Surrogate-model predictions

Mo on Al's site next to Y on Al's site in wurtzite AlN (P63mc) was studied in ML-HSE06, where its equilibrium binding energy at mid-gap equals 0.14 eV. One C atom in an interstitial position next to interstitial Na in SiGe, ordered as zinc blende (the real alloy is random) was studied in surrogate HSE06, where its binding energy for all-neutral constituents equals 1.12 eV. Within ML-predicted HSE06, the Ta_Zn-H_i complex in sphalerite (ZnS) is found to have a pair binding energy (Ta_Zn(+1) + H_i(-1) → Ta_Zn–H_i(0)) of 1.09 eV. Within surrogate HSE06, the nearest-neighbour configuration of a single Ge atom replacing Ga and a single Zr atom replacing Ga in wurtzite GaN is found to have an energy gain upon Ge_Ga(+1) + Zr_Ga(+1) + e⁻ → Ge_Ga–Zr_Ga(+1) of -0.38 eV. I on O's site next to a vacancy of Ga in β-Ga2O3 was studied in ML-estimated HSE06, where its pair binding energy at total charge +1 equals 4.21 eV. Substitutional Ti on the Si site directly beside the Cr interstitial in orthorhombic Si2N2O was studied in ML-estimated HSE06, where its energy released by the reaction Ti_Si(0) + Cr_i(+2) → Ti_Si–Cr_i(+2) equals 0.44 eV. One Mg atom in place of a host Cd atom paired with one B atom in place of a host Cd atom at nearest-neighbour distance in zinc-blende CdTe was studied in ML-estimated HSE06, where its neutral-state association energy equals 0.08 eV. The Sn_In-Be_i pair in zinc-blende InP was studied in ML-HSE06, where its binding energy (positive if they attract) (between neutral defects) equals 0.3 eV. S on the O sublattice immediately neighbouring the C_O substitutional defect in cubic In2O3 was studied in ML-HSE06, where its energy released by the reaction C_O(+2) + S_O(0) → C_O–S_O(+2) equals 0.86 eV. The nearest-neighbour pair of the Na_i defect and the Si-on-As substitution in zinc-blende GaAs was studied in ML-predicted HSE06, where its binding energy for E_F pinned at mid-gap equals 0.38 eV. The Cd_Si-Sc_C pair in 4H-SiC was studied in ML-predicted HSE06, where its complex binding energy, Cd_Si(-1) + Sc_C(0) → Cd_Si–Sc_C(-1) equals 1.99 eV. Substitutional S on the As site with the B_i defect as its nearest neighbour in cubic BAs was studied in surrogate HSE06, where its binding energy (positive if they attract) (S_As(+1) + B_i(0) → S_As–B_i(+1)) equals 0.82 eV.